Properties predicted by machine learning for possibly hypothetical materials (not simulated directly)

Task: estimate the ML-r²SCAN result for C12H7N3OS (Cc).
Answer: ε_inf 3.44

Q: What does ML-r²SCAN give for VNb4Ga3 (I4/mcm)?
A: The bulk modulus B_0 is 171 GPa.

Q: What does ML-DD-RSH-CAM give for Ga_{Bi} in BiGa3S4 (Cc) (remark: further charges may be stable)?
A: The trap level E_t − E_v (1+/0) is 1.36 eV.

Q: What does ML-r²SCAN give for the (10-10) silver gallium oxide surface (P63/mmc) (from the bulk band edges)?
A: The IP is 5.89 eV.

Q: What does ML-r²SCAN give for La5ScMg4 (P-6)?
A: The G is 18.1 GPa.

Q: What does ML-r²SCAN give for CaIn4Sn2 (P42/mnm)?
A: The G is 7.5 GPa.

Q: What does ML-HSE give for the (3 1 -3) NaBaNb2O5N surface (Cm) (from the bulk band edges)?
A: The IP is 6.21 eV.

Q: What does ML-HSE give for P_{i} in TbHP4O12 (P21/c) (remark: further charges may be stable; 4f levels left out)?
A: The trap level E_t − E_v (1+/0) is 4.47 eV.

Task: estimate the ML-HSE result for NaMn7I10Cl10 (I4/m).
Answer: predicted E_gap 0.00 eV

Q: What does ML-r2SCAN+rVV10 with HSE06 band edges give for P63/m Si3N4(10-10) on top of Pnma BaI2(100), lattice match 2?
A: The VBO (Si3N4 relative to BaI2) is -0.31 eV.

Task: estimate the ML-r2SCAN with HSE06's shift result for melt-quenched amorphous Lu23.4Ge16.7Al1.7O32.6N25.6 (remark: a learned potential made the glass; this method failed a lab check).
Answer: predicted Tauc-plot optical bandgap 3.48 eV

Q: What does ML-r²SCAN give for Ti4Mn3Pt (Pmmm)?
A: The formation enthalpy is -0.36 eV per atom.

Q: What does ML-HSE give for U2NbSbO11 (C2/m)?
A: The formation enthalpy is -2.62 eV per atom.

Task: estimate the ML-r2SCAN+rVV10 result for a neutral Te vacancy in Mn3SbTe3 (P63/m) (Te-rich).
Answer: defect formation enthalpy ΔH_f 2.31 eV

Task: estimate the ML model of a dielectric-dependent hybrid + spin-orbit coupling result for β-Al1.25In0.25Ga0.5O3/β-Al0.25Ga1.75O3 on β-Al1.5In0.5O3(001) (remark: this method failed a lab check).
Answer: VBO (β-Al1.25In0.25Ga0.5O3 relative to β-Al0.25Ga1.75O3) -0.23 eV

Q: What does ML-r²SCAN give for Na3PSe3 (P213)?
A: The r2SCAN high-frequency relative permittivity is 4.60.